{"compound": "FeNi2(013) surface", "space_group": "No. 71", "method": "ML-RPBE", "adsorption energy of C by RPBE [eV]": 2.35}
{"compound": "AlGaHf4(211) surface", "space_group": "No. 124", "method": "ML-BEEF-vdW, on RPBE's structures", "adsorption energy of H by BEEF-vdW [eV]": -1.00}
{"compound": "BaO3Y(01-12) surface", "space_group": "No. 167", "method": "ML-r2SCAN", "adsorption energy of C by r2SCAN [eV]": 2.60}
{"compound": "Ca3Ag8Sn", "space_group": "R3m", "system": "(11-20) surface", "method": "ML-r2SCAN", "adsorption energy of Cl by r2SCAN [eV]": -2.47}
{"compound": "MoNbO4(40-1) surface", "space_group": "No. 12", "method": "ML-r2SCAN", "adsorption energy of H by r2SCAN [eV]": -0.02}
{"compound": "Br3CuSn2(010) surface", "space_group": "No. 71", "method": "ML-r2SCAN", "adsorption energy of F by r2SCAN [eV]": 0.10}
{"compound": "As3CZr4(01-18) surface", "space_group": "No. 166", "method": "ML-RPBE", "adsorption energy of H by RPBE [eV]": -0.30}
{"compound": "Fe15Ge5S4O16", "space_group": "C2/c", "system": "(11-1) surface", "method": "ML-RPBE", "adsorption energy of H by RPBE [eV]": -0.01}
{"compound": "MgPd6Rh(112) surface", "space_group": "No. 123", "method": "ML-RPBE", "adsorption energy of CO by RPBE [eV]": -1.75}
{"compound": "Ag2Au4Sb(001) surface", "space_group": "No. 139", "method": "an ML model of the study of adsorption in HSE06+D4 (starting from r2SCAN's structures)", "adsorption energy of H by HSE06+D4 [eV]": 0.22}
{"compound": "MnRh8Ta3(0001) surface", "space_group": "No. 160", "method": "ML-RPBE", "adsorption energy of O by RPBE [eV]": -0.67}
{"compound": "MgPd4Sn4(301) surface", "space_group": "No. 139", "method": "ML-RPBE", "adsorption energy of CH3 by RPBE [eV]": 0.97}